| Crystal | Method | Valence offset (film less substrate) [eV] |
|---|---|---|
| CdSnAs$_2$(110) covered by InNbO$_4$(110) | ML-r2SCAN+rVV10 with HSE06 band edges | -3.02 |
| MgI$_2$(0001) covered by LiI(100), coincidence cell 2 | ML-r2SCAN+rVV10 with HSE06 band edges | 0.51 |
| RbAu(110) covered by rhombohedral BaTiO$_3$(11$\bar{2}$0) | ML-r2SCAN+rVV10 with HSE06 band edges | -2.99 |
| GaAs(100) covered by AgLaOS(001), coincidence cell 2 | ML-r2SCAN+rVV10 with HSE06 band edges | -0.90 |
| GaAs(110) covered by Ba$_2$ZrS$_4$(001) | ML-r2SCAN+rVV10 with HSE06 band edges | -1.30 |
| Ge(110) covered by t-HfO$_2$(001), coincidence cell 3 | ML-r2SCAN+rVV10 with HSE06 band edges | -4.61 |
| P-3m1 SrMg2As2(10-11) on I-42d CuGaS2(101) | ML-r2SCAN+rVV10 with HSE06 band edges | 0.78 |
| t-HfO$_2$(001) covered by Li$_2$S(111) | ML-r2SCAN+rVV10 with HSE06 band edges | 2.99 |